## Zr2NbSn [P-62m]
ML-DFT-r2SCAN results
D(EF): 0.75 per eV per atom